Surrogate-model predictions

Formula  Functional  Remark  Work of separation [J/m²]
film of tetragonal CoPt(001) on rhombohedral LaCuO₃(101̄4)  ML-predicted r²SCAN+rVV10  -  3.41
film of cubic HoTl(110) on orthorhombic Ru₂Si(010)  ML-predicted r²SCAN+rVV10  -  3.26
Pm-3m TmAu(110) on P21/m Nb2Se3(10-1)  ML-predicted r²SCAN+rVV10  -  1.82
Pm-3m MgPd(111) on Immm Ti3B4(001)  ML-predicted r²SCAN+rVV10  -  3.04
Fd-3m LaPt2(111) on Pm-3m CoGa(111)  ML-predicted r²SCAN+rVV10  -  3.11
film of orthorhombic VB(010) on tetragonal Sr₂TiO₄(001)  ML-predicted r²SCAN+rVV10  this method failed a lab check: work of separation  1.21
film of tetragonal TaAs(103) on bcc V(100)  ML-predicted r²SCAN+rVV10  -  3.62
film of trigonal Ti₂O(011̄1) on fcc Au(100)  ML-predicted r²SCAN+rVV10  -  3.16
Fd-3m MgAl2O4(110) on Pnma SrHfO3(001)  ML-predicted r²SCAN+rVV10  -  2.84
film of TiSi₂(111) (Fddd) on cubic LaPt₂(111)  ML-predicted r²SCAN+rVV10  -  2.93
film of L12 ThRh₃(110) on hexagonal WN(101̄0)  ML-predicted r²SCAN+rVV10  -  2.87
film of cementite-type Cr₃C(011) on B2 HoMg(100)  ML-predicted r²SCAN+rVV10  -  3.62
film of 1T'-MoTe₂(001) on orthorhombic Ag₂O₃(010)  ML-predicted r²SCAN+rVV10  this method failed a lab check: work of separation  1.44
film of bcc Mo(110) on trigonal MgCl₂(0001)  ML-predicted r²SCAN+rVV10  this method failed a lab check: work of separation  0.26
film of cubic ZrIr₃(111) on trigonal MgBr₂(0001)  ML-predicted r²SCAN+rVV10  this method failed a lab check: work of separation  0.46
film of orthorhombic FeP₂(001) on tetragonal NiF₂(110)  ML-predicted r²SCAN+rVV10  -  0.93
film of tetragonal SnO₂(110) on cubic BaS(100)  ML-predicted r²SCAN+rVV10  -  0.88
film of tetragonal TaAs(101) on hexagonal AlN(0001)A  ML-predicted r²SCAN+rVV10  this method failed a lab check: work of separation  2.59
Fd-3m Bi2Ru2O7(100) on R-3c Ga2O3(01-12)  ML-predicted r²SCAN+rVV10  this method failed a lab check: work of separation  1.53
film of trigonal Ta₂C(0001) on orthorhombic RuB₂(100)  ML-predicted r²SCAN+rVV10  -  5.25
Pm-3m NdCd(110) on R32 Ni3S2(10-11)  ML-predicted r²SCAN+rVV10  -  2.33
I4/mmm MoSi2(101) on P213 RhSi(111)  ML-predicted r²SCAN+rVV10  -  3.88
film of orthorhombic Nb₂B₃(010) on hexagonal ScB₂(0001)  ML-predicted r²SCAN+rVV10  -  5.49
P63/mmc Tc(10-10) on P6222 TaGe2(0001)  ML-predicted r²SCAN+rVV10  -  4.28
film of CsCl-type ThTe(110) on hexagonal Hf(101̄1)  ML-predicted r²SCAN+rVV10  -  2.38
P4/mmm CuAu(101) on I4/mmm ZrH2(101)  ML-predicted r²SCAN+rVV10  -  2.25
film of chalcopyrite-type CuPN₂(110) on β-FeSi₂(110)  ML-predicted r²SCAN+rVV10  -  2.46
film of bcc W(111) on orthorhombic CaSO₄(001)  ML-predicted r²SCAN+rVV10  this method failed a lab check: work of separation  0.65
film of fcc Au(100) on cubic CaO(100)  ML-predicted r²SCAN+rVV10  this method failed a lab check: work of separation  0.9
film of hexagonal Cd(0001) on fergusonite GdNbO₄(110)  ML-predicted r²SCAN+rVV10  this method failed a lab check: work of separation  0.4
film of rhombohedral Sr₂NI(101̄4) on cubic TiPtGe(110)  ML-predicted r²SCAN+rVV10  -  1.64
R-3c Ga2O3(0001) on P63/mmc AgCoO2(0001)  ML-predicted r²SCAN+rVV10  -  1.43